A fitted model's guesses for materials that may not exist.

| compound | space group | case | functional | remark | result |
|---|---|---|---|---|---|
| Nb2Ru5GaB2 | P4/mbm | neutral Ga vacancy, Ga-rich | ML-r2SCAN | - | defect formation energy 3.25 eV |
| hexagonal ZnS (0001)A [4H polytype] covered by RuP₂ (010) | - | - | ML-r2SCAN+rVV10 | this method failed a lab check | W_sep 1.28 J m-2 |
| triclinic F6 Ge1 Ti1 | No. 2 | - | ML-HSE06 | - | ion-clamped dielectric constant 2.64 |
| tetragonal In4 Pd1 Ti2 | No. 127 | - | ML-r2SCAN | - | modulus of rigidity 46.8 GPa |
| P-4m2 CdZnTe2(100) [zincblende (110)] on Fd-3m Si(100) | - | - | ML-r2SCAN+rVV10 with HSE06 band edges | - | band offset VBM(CdZnTe₂) − VBM(Si) -0.40 eV |
| trigonal Al6 Au3 Co1 | No. 156 | - | ML-r2SCAN | - | estimated band gap Eg 0.00 eV |
| amorphous Ti55Y31Ir14 oxide | - | - | ML-r2SCAN+rVV10 | a learned potential made the glass | Young's modulus 117 GPa |
| amorphous SiO₂/HfO₂ with a mixed-oxide dipole layer (75% Mo, 25% Ag) | - | - | ML-r2SCAN | a learned potential made the glass; this method failed a lab check; the HfO2 is largely crystalline | ΔVt -0.510 V |
| amorphous Si₀.₇₇Sr₀.₁₃Al₀.₁Ox | - | - | an ML model of a learned potential | - | dens. 2.55 g/cm^3 |
| amorphous Ta52Ni48 oxide | - | - | ML-r2SCAN | a learned potential made the glass | static relative permittivity 16.5 |
| tetragonal Ba1 Be1 N4 W1 Zn1 | No. 121 | - | ML-r2SCAN | - | estimated band gap Eg 2.28 eV |
| monoclinic Al1 Gd3 O36 Ta12 | No. 8 | - | ML-r2SCAN | - | hole effective mass mp* 4.9 m₀ |
| trigonal Ge3 S2 Se1 (11-20) | No. 156 | from the bulk band edges | ML-HSE06 | - | ionization energy 4.98 eV |
| amorphous Ca₀.₄₃Ge₀.₄₂H₀.₁₅ (2.869 g/cc) | - | - | ML-r2SCAN | a learned potential made the glass | static relative permittivity 18.0 |
| tetragonal Fe1 Ni1 Pd1 (110) | No. 99 | - | ML-r2SCAN | - | WF 4.77 eV |
| LaScO₃/LaAl₀.₇₅Lu₀.₂₅O₃ heterostructure, pseudomorphic on PbZr₀.₂₅Sn₀.₇₅O₃(001) | - | - | an ML model of a dielectric-dependent hybrid + SOC | this method failed a lab check | band offset CBM(LaAl₀.₇₅Lu₀.₂₅O₃) − CBM(LaScO₃) -0.08 eV |